# Estimates from a network trained on simulations for known or invented materials (not simulated directly)

We ran ML-HSE06 + spin-orbit coupling on a Hg0.1875Zn0.8125S0.9375Se0.0625/magnesium selenide heterostructure, coherently strained to (110)-oriented ZnSe (remark: this method failed a lab check) and found that its hole barrier from the first layer into the second is 0.36 eV.
When an Al0.0625Ga0.9375N/In0.3125Al0.6875N heterostructure, coherently strained to (0001)-oriented AlN is calculated with ML-HSE06 + spin-orbit coupling (remark: this method failed a lab check), the hole barrier from the first layer into the second is -0.09 eV.
When a GaAs0.75P0.25/MgS0.4375Te0.5625 heterostructure, coherently strained to (001)-oriented InP is calculated with ML-HSE06 + spin-orbit coupling (remark: this method failed a lab check), the hole barrier from the first layer into the second is 0.85 eV.
When an In0.25Ga0.75As0.125P0.875/aluminum arsenide heterostructure, coherently strained to (110)-oriented GaAs is calculated with ML-HSE06 + spin-orbit coupling (remark: this method failed a lab check), the hole barrier from the first layer into the second is 0.20 eV.
When a Zn0.75Cd0.25Se0.6875Te0.3125/In0.625Ga0.375As0.0625P0.9375 heterostructure, coherently strained to (001)-oriented GaAs is calculated with ML-HSE06 + spin-orbit coupling (remark: this method failed a lab check), the hole barrier from the first layer into the second is 0.15 eV.
We ran ML-HSE06 + spin-orbit coupling on a Hg0.375Zn0.625Se/Cd0.1875Mg0.8125S0.4375Se0.5625 heterostructure, coherently strained to (001)-oriented InP (remark: this method failed a lab check) and found that its hole barrier from the first layer into the second is 1.04 eV.
When an Al0.25Ga0.75As0.375Sb0.625/InAs0.375P0.625 heterostructure, coherently strained to (110)-oriented In0.375Ga0.625As is calculated with ML-HSE06 + spin-orbit coupling (remark: this method failed a lab check), the hole barrier from the first layer into the second is 0.60 eV.
We ran ML-HSE06 + spin-orbit coupling on a Si0.78125Ge0.21875/Si0.46875Ge0.53125 heterostructure, coherently strained to (001)-oriented Si0.75Ge0.25 (remark: this method failed a lab check) and found that its hole barrier from the first layer into the second is -0.31 eV.